compound	method	remark	electron barrier [eV]
amorphous Ag2Ge2O5–GaN interface	ML-r2SCAN with hybrid band edges	a learned potential made the glass; this method failed a lab check	-0.3
amorphous B0.5Sc0.5O1.09N0.27–4H-SiC interface	ML-r2SCAN with hybrid band edges	a learned potential made the glass; this method failed a lab check	1.3